Output of a DFT surrogate (not calculations)

P-6m2 ZrTe(11-20)/Ia-3 Y<sub>2</sub>O<sub>3</sub>(110) by ML-r2SCAN+rVV10 with HSE06 band edges (remark: this method failed a lab check) -> electron barrier 1.2 eV
Ba<sub>5</sub>Be<sub>6</sub>Si<sub>6</sub>S<sub>21</sub>O<sub>2</sub> (Pmn2<sub>1</sub>) by ML-r²SCAN -> electron effective mass 1.1 electron masses
Mg<sub>3</sub>Au<sub>5</sub> (Fdd2) by ML-r²SCAN -> formation energy -0.5 eV per atom
samarium aluminum germanide (SmAl2Ge2) (I4/mmm), (101) face by ML-r²SCAN -> work function 3.3 eV
Na<sub>2</sub>SbBr<sub>5</sub> (P-1), (01-1) slab by ML-r2SCAN+rVV10 -> surface energy 0.2 J/m²
Ba<sub>7</sub>Fe<sub>12</sub>CrO<sub>32</sub> (P1) by ML-r2SCAN+U -> shear modulus 35 GPa
Sc<sub>2</sub>Ru<sub>5</sub>SiB<sub>2</sub> (P4/mbm) by ML-r²SCAN -> bulk modulus 236 GPa
Rb<sub>6</sub>PbMgSc<sub>4</sub>O<sub>12</sub> (P-1), (03-2) slab by ML-r²SCAN -> ionization energy 3.6 eV
R-3m Bi(01-12)/P4<sub>2</sub>/mnm SnO<sub>2</sub>(110) by ML-r2SCAN+rVV10 with HSE06 band edges (remark: this method failed a lab check) -> electron barrier -0.3 eV
Sr<sub>2</sub>CaP<sub>2</sub> (Ibam), H<sub>i</sub> defect, in the growth that favours it most by ML-r2SCAN+rVV10 with HSE06 band edges (remark: further charges may be stable) -> formation energy with Fermi level in mid gap 1.0 eV
MnV<sub>2</sub>CrSb<sub>2</sub>S<sub>6</sub>O<sub>24</sub> (P-1) by ML-r2SCAN+U -> hole mass 19 m_e
I4/mcm Mo<sub>5</sub>Si<sub>3</sub>(100)/Pnma GeSe(100) by ML-r2SCAN+rVV10 with HSE06 band edges (remark: this method failed a lab check) -> electron barrier 0.5 eV